Machine-learning estimates for known or invented materials.

* CsCa2Br5 (cesium calcium bromide) in R3: ML-r2SCAN+rVV10 electron band mass 0.42 m0
* Sb2MgO4 in Pnma: ML-HSE06 hybrid DFT estimated VBM–CBM gap 3.49 eV
* (013) NbVBTeO7 surface in P2/c: ML-r2SCAN meta-GGA ionization potential 4.67 eV
* Ti2Pd2AlSb (titanium palladium aluminum antimonide) in I-42d, (211)-oriented surface, from the bulk band edges: ML-r2SCAN meta-GGA ionization potential 4.46 eV
* Mg4MnSe4Te in Imm2: ML-r2SCAN meta-GGA (remark: without LO-TO splitting) highest Γ-point phonon frequency 301 cm-1
* trigonal Sb2Te(0001)/tetragonal CsN3(100) junction: ML-r2SCAN+rVV10 (remark: this method failed a lab check) separation work 0.20 J m⁻²
* Tb6Lu3Te3O17F5 in Pmma, fluorine-on-oxygen antisite defect (F(O)), at the allowed chemical potentials that minimize its formation energy: ML-r2SCAN with HSE06 band edges (remark: further charges may be stable) defect formation energy at mid-gap 0.84 eV
* (10-1) Zn2Be3Te4S surface in P21: ML-r2SCAN+rVV10 ionization potential 5.72 eV
* Fm-3m LiCl(100) on Pnnm OsP2(010): ML-r2SCAN+rVV10 (remark: this method failed a lab check) separation work 0.24 J m⁻²
* β-Al0.75In0.25GaO3/β-Al0.75Ga1.25O3 on β-AlGaO3(−201): an ML model of a dielectric-dependent hybrid+SOC (remark: this method failed a lab check) CBM of β-Al0.75Ga1.25O3 relative to β-Al0.75In0.25GaO3 0.12 eV
* amorphous SnZrZnOx (Sn:Zr:Zn = 66:30:4): ML-r2SCAN+rVV10 (remark: a learned potential made the glass) formation energy E_f -2.31 eV per atom
* intermetallic TmNi3Zn9 in C2/m: ML-r2SCAN meta-GGA ħω_p 4.36 eV
* amorphous SiAlYOx (Si:Al:Y = 42:37:21): ML-r2SCAN meta-GGA (remark: a learned potential made the glass) estimated bandgap with tail states 4.57 eV
* orthorhombic Sr3Sn2O7(100)/cubic BaZrO3(100) junction: ML-r2SCAN+rVV10 with HSE06 band edges VBM of Sr3Sn2O7 relative to BaZrO3 -0.14 eV
* ErS/β-Ga2O3(010) interface: ML-r2SCAN with HSE06 band edges (remark: this method failed a lab check; 4f levels left out) E_c − E_F at the interface 0.15 eV
* Au5Sn/AlAs(001) interface: ML-r2SCAN meta-GGA γ_int 0.31 J m⁻²
* amorphous Zr64Si23Nb13 oxide: ML-r2SCAN+rVV10 (remark: a learned potential made the glass) formation energy E_f -3.36 eV per atom
* Sr0.5Pb0.5Zr0.75Ti0.25O3/LaScO3 on SrHfO3(001): an ML model of a dielectric-dependent hybrid+SOC (remark: this method failed a lab check) VBM of Sr0.5Pb0.5Zr0.75Ti0.25O3 relative to LaScO3 0.83 eV
* anti-ThCr2Si2-type Gd2BiO2(001)/tetragonal GeO2(100) junction: ML-r2SCAN+rVV10 (remark: this method failed a lab check) separation work 3.06 J m⁻²
* R-3c GaF3(01-12) on Ia-3 Dy2O3(110): ML-r2SCAN+rVV10 (remark: this method failed a lab check) separation work 1.44 J m⁻²
* junction between LaIn0.5Al0.5O3 and KTaO3 (substrate: La0.5Bi0.5LuO3(001)): an ML model of a dielectric-dependent hybrid+SOC (remark: this method failed a lab check) VBM of LaAl0.5In0.5O3 relative to KTaO3 -0.14 eV
* SrMn2Sb2 (strontium manganese antimonide) in P4/nmm, neutral strontium vacancy (V(Sr)), strontium chemical potential at its upper limit: ML-r2SCAN meta-GGA formation energy E_f 3.22 eV
* Mg5Si3AsN9 in P-1: ML-r2SCAN meta-GGA clamped-ion dielectric permittivity ε(∞) 4.26
* cubic MgS(100)/orthorhombic SrSi6N8(110) junction: ML-r2SCAN+rVV10 with HSE06 band edges VBM of MgS relative to SrSi6N8 -0.08 eV
* intermetallic Co5Zn3In8 in P2/m: ML-r2SCAN meta-GGA estimated VBM–CBM gap 0.00 eV
* junction between In0.4375Ga0.5625As0.125P0.875 and In0.125Al0.8125Ga0.0625As0.375P0.625 (substrate: GaAs(001)): ML-HSE06+SOC (remark: this method failed a lab check) CBM of In0.125Al0.8125Ga0.0625As0.375P0.625 relative to In0.4375Ga0.5625As0.125P0.875 -0.14 eV
* amorphous Ge–Sb–Te–Se (9 at.% Ge, 3 at.% Sb, 29 at.% Te and 59 at.% Se): ML-r2SCAN with HSE06's shift (remark: a learned potential made the glass; this method failed a lab check) estimated Tauc gap 1.00 eV
* CaGa2S4 (calcium gallium sulfide) in Fddd, sodium replacing calcium (Na(Ca)): ML-r2SCAN with HSE06 band edges (remark: further charges may be stable) ε(0/1-) − E_v 0.52 eV
* amorphous Si86P7B7 oxide: ML-r2SCAN meta-GGA (remark: a learned potential made the glass) static dielectric constant 3.78
* Sr3Mg6Sc2GaN9 in I4/mmm: ML-r2SCAN meta-GGA clamped-ion dielectric permittivity ε(∞) 5.67
* single-layer ZrSe2/Nb(100) interface: ML-r2SCAN+rVV10 ideal work of separation (unrelaxed) 2.59 J m⁻²
* intermetallic Zn7CoSn in P63/m: ML-r2SCAN meta-GGA bulk modulus 87 GPa